ML estimates (not simulated directly):

## Sn3PbSe3S in R3
ML-HSE06 with spin-orbit coupling results
estimated band-gap energy: 0.7 eV

## K3PbO in Pm-3m
ML-HSE06 results
estimated band-gap energy: 0.0 eV

## Cs2SiI6 in Fm-3m
ML-HSE06 results
estimated band-gap energy: 0.9 eV

## Rb11Gd2Sc3O13 in P1
ML-HSE06 results
estimated band-gap energy: 3.6 eV